# Machine-learning estimates for real and hypothetical materials (not first-principles results)

When AsFHgMg(001) surface (P4/nmm) (from the bulk band edges) is calculated with ML-DFT-r2SCAN, the valence band maximum below the vacuum level is 4.94 eV.

We ran ML-r²SCAN+U on MoNi<sub>2</sub>O<sub>4</sub>(100) surface (Pbca) (from the bulk band edges) and found that its valence band maximum below the vacuum level is 5.41 eV.